Surrogate-model predictions

{"compound": "Pm-3m NbO(100) on Pa-3 CoS2(100)", "method": "estimated r2SCAN+rVV10", "interfacial work of separation [J/m²]": 3.17}
{"compound": "R-3m RbYS2(10-14) on P3121 AlPO4(10-10)", "method": "estimated r2SCAN+rVV10", "interfacial work of separation [J/m²]": 0.48}
{"compound": "TaB (010) (Cmcm)/Au (110) (Fm-3m)", "method": "estimated r2SCAN+rVV10", "interfacial work of separation [J/m²]": 3.92}
{"compound": "NbP (001) (I4_1md)/Pd2Ge (10-10) (P-62m)", "method": "estimated r2SCAN+rVV10", "interfacial work of separation [J/m²]": 4.15}
{"compound": "Ag2GeS3 (100) (Cmc2_1)/Hf2N2S (0001) (P-3m1)", "method": "estimated r2SCAN+rVV10", "interfacial work of separation [J/m²]": 0.48}
{"compound": "Pt3Ge (101) (I4/mcm)/Ba3P2O8 (0001) (R-3m)", "method": "estimated r2SCAN+rVV10", "remark": "this method failed a lab check: work of separation", "interfacial work of separation [J/m²]": 0.73}
{"compound": "Fd-3m Ti2C(100) on P4/nmm CaHCl(001)", "method": "estimated r2SCAN+rVV10", "remark": "this method failed a lab check: work of separation", "interfacial work of separation [J/m²]": 0.41}
{"compound": "Nb2C (100) (Pnma)/B (01-12) (R-3m)", "method": "estimated r2SCAN+rVV10", "remark": "this method failed a lab check: work of separation", "interfacial work of separation [J/m²]": 4.16}
{"compound": "BaAg2 (011) (Imma)/YGe (111) (Cmcm)", "method": "estimated r2SCAN+rVV10", "interfacial work of separation [J/m²]": 1.14}
{"compound": "V (110) (Im-3m)/YPt2 (111) (Fd-3m)", "method": "estimated r2SCAN+rVV10", "interfacial work of separation [J/m²]": 4.88}
{"compound": "TaN-terminated ε-Fe2N-structured Ta2N (−12−11)–Ti (0001) interface", "method": "estimated r2SCAN+rVV10", "remark": "this method has passed no lab check, and failed one on pairs that react", "interfacial work of separation [J/m²]": 4.46}
{"compound": "Na (110) (Im-3m)/YB12 (111) (Fm-3m)", "method": "estimated r2SCAN+rVV10", "interfacial work of separation [J/m²]": 1.84}
{"compound": "Li2AgSb (110) (F-43m)/Ca3SiO (100) (Pnma)", "method": "estimated r2SCAN+rVV10", "interfacial work of separation [J/m²]": 1.02}
{"compound": "Fm-3m Co(111) on P-3m1 La2O3(0001)", "method": "estimated r2SCAN+rVV10", "remark": "this method failed a lab check: work of separation", "interfacial work of separation [J/m²]": 1.26}
{"compound": "P63/mmc Re(0001) on I-42d CuInSe2(101)", "method": "estimated r2SCAN+rVV10", "remark": "this method failed a lab check: work of separation", "interfacial work of separation [J/m²]": 1.78}
{"compound": "B-terminated aluminium diboride-structured YB2 (0001)–Bi (0001) interface", "method": "estimated r2SCAN+rVV10", "remark": "this method has passed no lab check, and failed one on pairs that react", "interfacial work of separation [J/m²]": 1.44}